ScP on Ge(110) by ML-r2SCAN meta-GGA => interface energy per unit area 0.78 J/m²
(111)-oriented ordered Hf0.25Zr0.75C surface (Pm-3m) by ML-r2SCAN meta-GGA => work function φ 3.07 eV
tin-silver-antimony glass (40 at.% Sn, 33 at.% Ag and 27 at.% Sb) by ML-r2SCAN+rVV10 (remark: a learned potential made the glass) => Young modulus 41.7 GPa
Si0.67B0.33:H glass (6 at.% H, mass density 2.071 g cm⁻³) by ML-r2SCAN meta-GGA (remark: a learned potential made the glass) => static relative permittivity ε_r 17.3
Os(0001)/baddeleyite-type ZrO2(−111) stack by ML-r2SCAN+rVV10 with HSE06 band edges => barrier height Φ_Bn 1.95 eV
C11b HfPd2, neutral Pd vacancy defect, Pd-rich growth conditions by ML-r2SCAN meta-GGA => E_f 1.97 eV
I4/mmm In(001) on P-1 HfZrO4(110) [baddeleyite (110)], fit 4 by ML-r2SCAN+rVV10 (remark: this method failed a lab check) => work of interfacial separation 0.73 J/m²
Al0.875Ga0.125As0.5625P0.4375/Ge0.9375Si0.0625 on a (001) GaAs substrate by ML-HSE06 with spin–orbit coupling (remark: this method failed a lab check) => hole barrier from the first layer into the second layer -1.26 eV